Rough figures, taken from calculations and perturbed at random.

Based on approximate HSE06, the (+/0) donor level above the valence band for a Si–Be defect pair (SiGa–BeGa) in beta-Ga2O3 (No. 12) is estimated at about 0.88 eV.
Q: What is the approximate r²SCAN (+/0) donor level above the valence band for a Ti–Sc defect pair (TiHf–ScHf) in HfO2 (No. 29) (remark: the host may rearrange around Sc_Hf–Ti_Hf(+1))? A: about -0.25 eV.
The (4+/2+) transition level above the valence band for a Ti–S defect pair (TiHf–SO) in monoclinic HfO2, according to approximate r²SCAN, is 1.52 eV.
In the approximate r²SCAN description of a Hf atom occupying an Al lattice site (HfAl) in θ-Al2O3 (No. 12), the (+/0) donor level above the valence band is about 4.65 eV.
Density functional theory with approximate PBE0 puts the (+/0) donor level above the valence band for a P–N defect pair (PGe–NO) in hexagonal GeO2 at about 2.36 eV.
The predicted (2-/3-) triple acceptor level above the valence band for a vacancy–F defect pair (VN–FO) in sinoite (Si2N2O) (remark: F_O–v_N can rearrange into a lower defect; at or just beyond a band edge in HSE06), using approximate HSE06, is 6.51 eV.
The predicted (+/0) donor level above the valence band for Al on Si's site next to S on O's site in alpha-quartz SiO2 (P3221), using approximate PBE0, is about 2.5 eV.
Going by approximate HSE06, the (-/3-) transition level above the valence band for a vacancy–N defect pair (VSn–NO) in alpha-SnO (No. 129) should be about 0.0 eV.
For a vacancy–Zr defect pair (VN–ZrAl) in AlN, we find the approximate PBE0 (0/-) acceptor level above the valence band to be 4.65 eV.
Density functional theory with approximate HSE06 puts the (0/-) acceptor level above the valence band for a N atom occupying an O lattice site (NO) in rhombohedral perovskite LaAlO3 at about 2.1 eV.
Note that the approximate r²SCAN (+/0) donor level above the valence band for a Ni–P defect pair (Ni_i–P_Si) in Si is about 1.0 eV.
For reference, the approximate HSE06 (+/0) donor level above the valence band for a H–vacancy defect pair (H_i–V_Al) in α-Al2O3 (remark: the host may rearrange around v_Al–H_i(+1)) is 1.31 eV.
The (-/2-) double acceptor level above the valence band that approximate PBE0 assigns to a beryllium divacancy (VBe–VBe) in wurtzite BeO (No. 186) (remark: v_Be–v_Be can rearrange into a lower defect) is 2.51 eV.
The table lists the approximate r²SCAN (+/0) donor level above the valence band for a S–B defect pair (SC–BC) in 4H-SiC as 2.37 eV.
